Estimates for ideal, clean interfaces

## cubic SrPd2 (111)/cubic Ge (110) junction
ML-r²SCAN+rVV10 results
remark: this method failed a lab check: work of separation
work of separation: 1.99 J/m²

## orthorhombic TlF (100)/4H SiC (11-20) junction
ML-r²SCAN+rVV10 results
work of separation: 0.62 J/m²

## Fm-3m ScSe(100) on Fm-3m Rb2S(111)
ML-r²SCAN+rVV10 results
remark: this method failed a lab check: work of separation
work of separation: 0.19 J/m²

## Cmce Ba2PdF6(100) on I-42m Cu2CdSnTe4(001)
ML-r²SCAN+rVV10 results
work of separation: 0.51 J/m²

## cubic LaSe (100)/trigonal MgBe2N2 (0001) junction
ML-r²SCAN+rVV10 results
remark: this method failed a lab check: work of separation
work of separation: 0.52 J/m²

## cubic AlP (110)/α-SrTa2O6 (100) junction
ML-r²SCAN+rVV10 results
work of separation: 1.53 J/m²

## interface between Ni (111) and B-terminated AlB2 (0001)
ML-r²SCAN+rVV10 results
remark: this method has passed no lab check, and failed one on pairs that react
work of separation: 4.28 J/m²

## P-62m TaN(10-10) on R-3c InF3(01-12)
ML-r²SCAN+rVV10 results
remark: this method failed a lab check: work of separation
work of separation: 2.81 J/m²

## cubic OsSi (110)/cubic perovskite KTaO3 (110) junction
ML-r²SCAN+rVV10 results
work of separation: 1.57 J/m²

## Pnma NiGe(001) on Fm-3m BaO(100)
ML-r²SCAN+rVV10 results
remark: this method failed a lab check: work of separation
work of separation: 0.99 J/m²

## B32 LiGa (100)/rhombohedral MoB2 (10-14) junction
ML-r²SCAN+rVV10 results
work of separation: 2.24 J/m²

## cubic HgF2 (110)/cubic Ge (110) junction
ML-r²SCAN+rVV10 results
work of separation: 2.4 J/m²

## P213 CoSi(110) on P21/m PbTi3O7(100)
ML-r²SCAN+rVV10 results
remark: this method failed a lab check: work of separation
work of separation: 0.96 J/m²

## tetragonal Bi2O2Se (103)/rhombohedral CuRhO2 (01-12) junction
ML-r²SCAN+rVV10 results
work of separation: 1.22 J/m²

## Fm-3m ErSb(100) on Fm-3m Cu(110)
ML-r²SCAN+rVV10 results
work of separation: 1.94 J/m²

## cubic LaS (100)/cubic Fe3O4 (100) junction
ML-r²SCAN+rVV10 results
work of separation: 1.93 J/m²